Estimates, from a fitted model

% Be₀.₉Al₀.₁: ML-estimated elastic stiffness constant C12 = 16.6 gigapascals